Output of a DFT surrogate for possibly hypothetical materials

crystal	space group	system	theory	remark	result
AuAl2 on BAs(001)	-	-	ML-DFT-r2SCAN	-	interface energy 1.01 J/m²
1L-GaTe/As(01-12)	-	-	ML-r2SCAN+rVV10 with HSE06 band edges	this method failed a lab check	electron barrier 0.82 eV
tetragonal HfSrSb	P4/nmm, No. 129	(001) surface	ML-DFT-r2SCAN	-	work function 2.06 eV
SrxPb1−xHfO3 (x = 0.5)–BiAlxY1−xO3 (x = 0.5) heterointerface on NdScO3(001)	-	-	an ML model of a dielectric-dependent hybrid + spin-orbit coupling	this method failed a lab check	electron barrier from the first layer into the second -0.88 eV
tetragonal ordered Cs0.5Rb0.5ScO2	P4mm, No. 99	-	ML-DFT-HSE06	-	estimated band gap 4.92 eV
copper (Cu)	-	Bi at infinite dilution	ML-DFT-r2SCAN	-	heat of solution from its element 1.93 eV
diamond(111)–Pd3Sn interface	-	-	ML-r2SCAN with HSE06 band edges	this method failed a lab check	electron barrier 4.11 eV
La6V5Co3Ge7	C2/m	-	ML-DFT-r2SCAN	-	plasma frequency 1.26 eV
Ca3CuAl3	C2/m	-	ML-DFT-r2SCAN	-	estimated band gap 0.00 eV
PdTi on amorphous Al2O3	-	-	ML-DFT-r2SCAN	a learned potential made the glass; this method failed a lab check	effective work function 4.01 eV
NiPdGe	P63/mmc	-	ML-DFT-r2SCAN	-	bulk modulus 182 GPa
amorphous Si68Mg29Ta3 oxide	-	-	an ML model of a learned potential	-	density 2.59 g/cm³
marcasite-type CuSe2(010)/hexagonal ZrB2(10-11) interface	-	-	ML-r2SCAN+rVV10	this method failed a lab check	work of separation 2.22 J/m²
tetragonal CrNi9Sn2	P4/mmm, No. 123	(103) surface	ML-DFT-r2SCAN	-	work function 4.65 eV
hexagonal NdRhGe	P63mc, No. 186	-	ML-DFT-r2SCAN	-	resistivity at 300 K 76 μΩ cm
β-(AlxGa1−x)2O3 (x = 0.375)–β-(AlxGa1−x)2O3 (x = 0.75) heterointerface on β-Ga2O3(010)	-	-	an ML model of a dielectric-dependent hybrid + spin-orbit coupling	this method failed a lab check	electron barrier from the first layer into the second 0.69 eV